Estimates for ideal, clean interfaces

With surrogate r2SCAN+rVV10, we obtain for W(100) [Im-3m]/SiC(100) [F-43m] (remark: this method failed a lab check: work of separation) a work of interfacial separation of 6.2 J m-2.
Calculations on Li(110) [Im-3m]/DyH2(111) [Fm-3m] with surrogate r2SCAN+rVV10 yield a work of interfacial separation of 1 J m-2.
Calculations on CuAu(110) [P4/mmm]/Ru5Si3(010) [Pbam] with surrogate r2SCAN+rVV10 yield a work of interfacial separation of 3.2 J m-2.
Calculations on In(110) [I4/mmm]/MoSe2(0001) [P6_3/mmc] with surrogate r2SCAN+rVV10 (remark: this method failed a lab check: work of separation) yield a work of interfacial separation of 0.4 J m-2.
Calculations on Fe(110) [Im-3m]/W2B(211) [I4/mcm] with surrogate r2SCAN+rVV10 yield a work of interfacial separation of 5.6 J m-2.
With surrogate r2SCAN+rVV10, we obtain for BaTiF6(11-20) [R-3m]/RuSi(100) [P2_13] a work of interfacial separation of 0.5 J m-2.
With surrogate r2SCAN+rVV10, we obtain for Im-3m Cs(100) on Fm-3m YH2(111) a work of interfacial separation of 0.3 J m-2.
Calculations on In(101) [I4/mmm]/SrNb4O6(001) [P4/mmm] with surrogate r2SCAN+rVV10 yield a work of interfacial separation of 0.9 J m-2.
Calculations on Fddd TiGe2(001) on P-6m2 GaSe(0001) with surrogate r2SCAN+rVV10 (remark: this method failed a lab check: work of separation) yield a work of interfacial separation of 0.4 J m-2.
With surrogate r2SCAN+rVV10, we obtain for a Pb(001) coating on corundum-structured In2O3(01−12) (remark: this method failed a lab check: a work of adhesion's change between two substrates) a work of separation (WoS) of 0.9 J m-2.
Calculations on CoGe2(111) [Cmce]/Cu(100) [Fm-3m] with surrogate r2SCAN+rVV10 yield a work of interfacial separation of 2.5 J m-2.
With surrogate r2SCAN+rVV10, we obtain for Pm-3m YbPd(110) on Fm-3m Co2MnSi(110) a work of interfacial separation of 2.7 J m-2.
Calculations on Im-3m Fe(100) on Immm RbO(011) with surrogate r2SCAN+rVV10 (remark: this method failed a lab check: work of separation) yield a work of interfacial separation of 0 J m-2.
With surrogate r2SCAN+rVV10, we obtain for LaBi(100) [Fm-3m]/ZrC(100) [Fm-3m] a work of interfacial separation of 1.5 J m-2.
Calculations on Ru2B3(10-12) [P6_3/mmc]/WSe2(0001) [P6_3/mmc] with surrogate r2SCAN+rVV10 (remark: this method failed a lab check: work of separation) yield a work of interfacial separation of 0.9 J m-2.
With surrogate r2SCAN+rVV10, we obtain for P6/mmm TiB2(10-12) on Fd-3m MgCu2(100) a work of interfacial separation of 3.2 J m-2.